formula; symmetry; system; theory; result
monoclinic GePd2PtS8; #4; temperature: 300; ML-r2SCAN+rVV10; direction-averaged phonon thermal conductivity of the isotopically pure crystal at room temperature from the Boltzmann transport equation with r2SCAN 15 W/(m·K)
Rb2Cr2USe6; C2/m; at 300 K; ML-r2SCAN+rVV10; κL (isotopically pure) 2.0 W/(m·K)
orthorhombic MgTe2Zn; #26; T = 300 K; ML-r2SCAN+rVV10; κL (isotopically pure) 10 W/(m·K)
triclinic GeK4Se6Sn; #1; temperature: 300; ML-r2SCAN meta-GGA; direction-averaged phonon thermal conductivity of the isotopically pure crystal at room temperature from the Boltzmann transport equation with r2SCAN 0.32 W/(m·K)
monoclinic C12H22Br2; #15; T = 300 K; ML-r2SCAN+rVV10; κL (isotopically pure) 1.4 W/(m·K)
trigonal Ga4Ni2O9; #165; T = 300 K; ML-r2SCAN+U; κL (isotopically pure) 10 W/(m·K)
monoclinic Gd2Zr2O7 (gadolinium zirconate); #12; T = 300 K; ML-r2SCAN meta-GGA; κL (isotopically pure) 5 W/(m·K)
rhombohedral LuS2Tl; #166; T = 300 K; ML-r2SCAN+rVV10; κL (isotopically pure) 2.1 W/(m·K)
monoclinic B6Be4O12S; #14; temperature: 300; ML-r2SCAN meta-GGA; direction-averaged phonon thermal conductivity of the isotopically pure crystal at room temperature from the Boltzmann transport equation with r2SCAN 37 W/(m·K)
cubic InMg6NaS8; #225; T = 300 K; ML-r2SCAN meta-GGA; κL (isotopically pure) 4 W/(m·K)
Na2AgGeP4; P-1; at 300 K; ML-r2SCAN meta-GGA; κL (isotopically pure) 1.1 W/(m·K)
orthorhombic Hg2S3Zn; #36; -; ML-r2SCAN meta-GGA; direction-averaged phonon thermal conductivity of the isotopically pure crystal at room temperature from the Boltzmann transport equation with r2SCAN 0.8 W/(m·K)
orthorhombic LiP2; #29; temperature: 300; ML-r2SCAN meta-GGA; direction-averaged phonon thermal conductivity of the isotopically pure crystal at room temperature from the Boltzmann transport equation with r2SCAN 1.5 W/(m·K)
YAlN2; Pna21; -; ML-r2SCAN meta-GGA; direction-averaged phonon thermal conductivity of the isotopically pure crystal at room temperature from the Boltzmann transport equation with r2SCAN 13 W/(m·K)
PbGa2O4; Ama2; -; ML-r2SCAN meta-GGA; direction-averaged phonon thermal conductivity of the isotopically pure crystal at room temperature from the Boltzmann transport equation with r2SCAN 1.2 W/(m·K)
orthorhombic Au2BaGeS4; #50; T = 300 K; ML-r2SCAN meta-GGA; κL (isotopically pure) 1.2 W/(m·K)
KYbP2O7; P21/c; -; ML-r2SCAN meta-GGA; direction-averaged phonon thermal conductivity of the isotopically pure crystal at room temperature from the Boltzmann transport equation with r2SCAN 1.1 W/(m·K)
tetragonal GeHfIr2Li2SiTi; #115; temperature: 300; ML-r2SCAN meta-GGA; direction-averaged phonon thermal conductivity of the isotopically pure crystal at room temperature from the Boltzmann transport equation with r2SCAN 10 W/(m·K)
monoclinic GaO3Sc; #12; -; ML-r2SCAN meta-GGA; direction-averaged phonon thermal conductivity of the isotopically pure crystal at room temperature from the Boltzmann transport equation with r2SCAN 22 W/(m·K)
Y3InS6; Pbcm; at 300 K; ML-r2SCAN meta-GGA; κL (isotopically pure) 1.6 W/(m·K)
BaScAgS11; P212121; at 300 K; ML-r2SCAN meta-GGA; κL (isotopically pure) 0.6 W/(m·K)
trigonal Ge3SeTe2; #164; T = 300 K; ML-r2SCAN+rVV10; κL (isotopically pure) 2.8 W/(m·K)
hexagonal Be3CuIn4Se4Te4; #186; T = 300 K; ML-r2SCAN meta-GGA; κL (isotopically pure) 5 W/(m·K)
monoclinic Zn(NO3)2 (zinc dinitrate); #4; T = 300 K; ML-r2SCAN meta-GGA; κL (isotopically pure) 1.2 W/(m·K)